Q: What does ML-r2SCAN with hybrid band edges give for a-Hf₀.₇Ba₀.₃O₁.₇ in contact with 4H-SiC (remark: a learned potential made the glass; this method failed a lab check)?
A: The CBO (insulator relative to the semiconductor) is 0.6 eV.

Q: What does ML-r2SCAN with hybrid band edges give for a-Sr₀.₆Si₀.₄O₁.₄ in contact with InGaAs₂ (remark: a learned potential made the glass; this method failed a lab check)?
A: The CBO (insulator relative to the semiconductor) is 3.0 eV.

Task: estimate the ML-r2SCAN with hybrid band edges result for a-AlO₁.₂₉N₀.₁₄ in contact with single-layer MoS₂ (remark: a learned potential made the glass; this method failed a lab check).
Answer: CBO (insulator relative to the semiconductor) 2.1 eV

Task: estimate the ML-r2SCAN with hybrid band edges result for amorphous Ga0.9Hf0.1O2 on 4H-SiC (remark: a learned potential made the glass; this method failed a lab check).
Answer: CBO (insulator relative to the semiconductor) -0.6 eV

Task: estimate the ML-r2SCAN with hybrid band edges result for a-Ta₀.₅Tm₀.₅O₁.₇₁N₀.₁₉ in contact with GaN (remark: a learned potential made the glass; this method failed a lab check; 4f levels left out).
Answer: CBO (insulator relative to the semiconductor) 1.3 eV

Task: estimate the ML-r2SCAN with hybrid band edges result for a-La₀.₆Ga₀.₄O₁.₅ in contact with single-layer MoS₂ (remark: a learned potential made the glass; this method failed a lab check).
Answer: CBO (insulator relative to the semiconductor) 3.1 eV

Q: What does ML-r2SCAN with hybrid band edges give for a-Sc₀.₈Al₀.₂O₁.₅ in contact with single-layer WSe₂ (remark: a learned potential made the glass; this method failed a lab check)?
A: The CBO (insulator relative to the semiconductor) is 2.0 eV.

Q: What does ML-r2SCAN with hybrid band edges give for a-Nb₀.₈Ti₀.₂O₂.₀₆N₀.₂₃ in contact with 4H-SiC (remark: a learned potential made the glass; this method failed a lab check)?
A: The CBO (insulator relative to the semiconductor) is -0.4 eV.

Task: estimate the ML-r2SCAN with hybrid band edges result for a-SiSnO₄ in contact with 4H-SiC (remark: a learned potential made the glass; this method failed a lab check).
Answer: CBO (insulator relative to the semiconductor) -0.5 eV

Task: estimate the ML-r2SCAN with hybrid band edges result for a-Er₀.₆Sc₀.₄O₁.₅ in contact with Si₃Ge (remark: a learned potential made the glass; this method failed a lab check; 4f levels left out).
Answer: CBO (insulator relative to the semiconductor) 2.0 eV

Q: What does ML-r2SCAN with hybrid band edges give for a-Be₀.₈Al₀.₂O₁.₁ in contact with GaN (remark: a learned potential made the glass; this method failed a lab check)?
A: The CBO (insulator relative to the semiconductor) is 3.0 eV.

Q: What does ML-r2SCAN with hybrid band edges give for amorphous Si1O0.8N0.8 on Ge (remark: a learned potential made the glass; this method failed a lab check)?
A: The CBO (insulator relative to the semiconductor) is 3.5 eV.